Machine-learning estimates, not calculations

[estimated HSE06] rutile SnO2, V_O vacancy beside Hf replacing a Sn atom (remark: shallow levels aren't counted): ε(+1/0) above the valence band maximum = 2.71 eV
[ML-estimated HSE06] cubic diamond (C), C vacancy beside Bi replacing a C atom: binding energy of the complex formed via Bi_C(+1) + v_C(0) → Bi_C–v_C(+1) = 8.95 eV
[estimated HSE06] α-Al2O3, Zn substituting for Al immediately neighbouring Ca occupying one Al site: defect-pair binding energy for Ca_Al(0) + Zn_Al(0) → Ca_Al–Zn_Al(0) = 0.58 eV
[surrogate HSE06] zinc-blende CdTe (space group F-43m), substitutional Ag on the Cd sublattice paired with a S atom occupying a Te site (remark: shallow levels aren't counted): ε(0/-1) − E_V = 0.15 eV
[ML-HSE06] crystalline InGaZnO4, with Ga and Zn ordered in rows, complex of the Fe_Zn substitutional defect and Si on the Zn sublattice at nearest-neighbour separation: charge-conserving binding energy for Fe_Zn(+1) + Si_Zn(+2) → Fe_Zn–Si_Zn(+3) = -0.6 eV
[estimated HSE06] ZB InP, complex of one Zr atom in place of a host In atom and the H interstitial at nearest-neighbour separation (remark: shallow levels aren't counted): transition level above valence band (+2/0) = 0.81 eV
[ML-r2SCAN] Ge (space group Fd-3m), Au migration by the interstitial mechanism, diamond-cubic, charge -1: long-range migration barrier = 0.62 eV
[ML-predicted HSE06] monoclinic ZrO2, C in place of one O atom paired with an extra, interstitial Na atom: neutral binding energy = 2.58 eV
[surrogate HSE06] HfSiO4 (space group I41/amd), Al on Si's site next to B on Hf's site: binding energy for Al_Si(0) + B_Hf(+1) → Al_Si–B_Hf(+1) = 1.33 eV
[ML-predicted HSE06] HfZrO4 (space group Pc), interstitial Co atom with a single As atom replacing O as its nearest neighbour, an ordered alloy: energy gain upon As_O(+1) + Co_i(+2) → As_O–Co_i(+3) = 0.46 eV
[surrogate HSE06] zircon, ZrSiO4, nearest-neighbor pair of a Li_i interstitial and substitutional Re on the Si sublattice (remark: shallow levels aren't counted): transition level above valence band (+4/+3) = 2.03 eV
[estimated HSE06] A-type La2O3, Sb on La's site next to Zr on La's site: binding energy (positive if they attract) (between neutral defects) = 0.55 eV
[ML-DFT-HSE06] 4H-SiC (space group P63mc), vacancy of C next to interstitial vanadium (V, which isn't a vacancy) (remark: shallow levels aren't counted): charge-state transition level (2+/+) referenced to the VBM = 0.87 eV
[estimated HSE06] monoclinic HfO2 (space group P21/c), Nb atom occupying a Hf site paired with Nb substituting for Hf (remark: shallow levels aren't counted): transition level above valence band (-1/-2) = 4.8 eV
[ML-predicted r2SCAN] TaN (space group P-6m2), vacancy-mediated Li diffusion, WC-type, on Ta's site, paired with a vacancy of Ta: diffusion barrier = 2.96 eV
[ML-estimated HSE06] cubic BN, Be on B's site next to interstitial O: pair binding energy (Be_B(-1) + O_i(0) → Be_B–O_i(-1)) = 0.42 eV
[surrogate HSE06] Si-I, H_Si-Na_i pair (remark: shallow levels aren't counted): (0/-1) level measured from the valence band maximum = 1.07 eV
[estimated HSE06] hexagonal GaN, complex of Hf substituting for Ga and Lu substituting for Ga: binding energy for all-neutral constituents = 0.07 eV
[surrogate HSE06] 2H-WSe2, La at a W site paired with interstitial H: binding energy of the complex formed via La_W(-2) + H_i(+1) → La_W–H_i(-1) = 1.19 eV
[estimated HSE06] bulk 2H-MoS2, O on S's site next to Si on Mo's site (remark: shallow levels aren't counted): ε(0/-1) above the valence band maximum = 0.33 eV
[ML-predicted HSE06] bixbyite In2O3 (space group Ia-3), Cl on O's site next to S on O's site: binding energy, neutral complex from neutral partners = 0.1 eV
[ML-estimated HSE06] α-quartz SiO2, complex of sodium replacing a silicon atom and sulfur on the oxygen site: complex binding energy, Na_Si(0) + S_O(+1) → Na_Si–S_O(+1) = 6.14 eV
[surrogate HSE06] zinc-blende GaP, Si occupying one Ga site immediately neighbouring a single Nb atom replacing Ga (remark: shallow levels aren't counted): transition level above valence band (+3/+2) = 0.22 eV
[ML-HSE06] anatase (TiO2), nearest-neighbor pair of N at an O site and Cu replacing a Ti atom (remark: shallow levels aren't counted): ε(+5/+4) − E_V = 0.84 eV